At the ML-r2SCAN+U level, CsNi2CoO6 (P-31m) shows a mean electron effective mass of 4.1 m_e. At the ML-DFT-r2SCAN level, the (100) surface of VW3Cr2B4 (Amm2) shows a work function of 4.35 eV. At the ML-DFT-HSE06 level, amorphous Mg62Si38 oxynitride with 18% N (remark: a learned potential made the glass) shows an estimated gap with tail states of 4.18 eV. According to ML-DFT-HSE06, the (111) surface of DyYGaAlO6 (P-1) (from the bulk band edges) (remark: 4f levels left out) has an ionization energy of 7.83 eV.